Surrogate-model predictions for real and hypothetical materials

| Formula | Space group | Case | Functional | Remark | Result |
|---|---|---|---|---|---|
| Sr3Ca4Hf4MgRu2 | P2 | - | ML-r2SCAN+rVV10 | - | predicted energy gap 0.00 eV |
| BiIr2SbSe4Te4 | P-42_1m, tetragonal | - | ML-r2SCAN+rVV10 | - | ΔEf -0.26 eV per atom |
| IrMnVZn | F-43m, cubic | - | ML-r2SCAN meta-GGA | - | predicted energy gap 0.00 eV |
| Na3Li4Ag2As3 | Cc | interstitial H | an ML model of the study of a defect (r2SCAN+rVV10, against HSE06's band edges) | further charges may be stable | defect formation enthalpy at mid-gap EF under the growth conditions most favourable to the defect 1.39 eV |
| KTa0.5Nb0.5O3/Ba0.5Sr0.5HfO3 heterostructure on a (001) KSb0.5Nb0.5O3 substrate | - | - | an ML model of a dielectric-dependent hybrid with spin–orbit coupling | this method failed a lab check | valence band discontinuity ΔEv (positive if higher in KTa0.5Nb0.5O3) 0.24 eV |
| ThRuAsN | P4/nmm | (101) surface | ML-r2SCAN meta-GGA | - | work function Φ 3.83 eV |
| AlBiGe2 | I-42d, tetragonal | - | ML-r2SCAN meta-GGA | - | elastic shear modulus 30.6 GPa |
| MgSTe (62.5% Te)/ZnCdSe (6.25% Zn) heterostructure on a (001) ZnSe0.1875Te0.8125 substrate | - | - | ML-HSE06 with spin–orbit coupling | this method failed a lab check | conduction band discontinuity ΔEc (positive if higher in Zn0.0625Cd0.9375Se) -1.48 eV |
| Ag2LiO4V | P-1, triclinic | - | ML-r2SCAN meta-GGA | - | mh* 2.43 m_e |
| a-TiO2-Nb2O5-Y2O3 (31.8 mol% Nb2O5 and 3.4 mol% Y2O3, balance TiO2) | - | - | ML-r2SCAN with HSE06's shift | a learned potential made the glass; this method failed a lab check | predicted Tauc gap 4.10 eV |
| SnO (001) with a Ba5Ta4O15 (0001) overlayer | - | - | ML-r2SCAN+rVV10 with HSE06 band edges | - | valence band discontinuity ΔEv (positive if higher in Ba5Ta4O15) -1.80 eV |
| Al7Co4GeO16 | P2/m, monoclinic | - | ML-r2SCAN+U | - | bulk elastic modulus 196 GPa |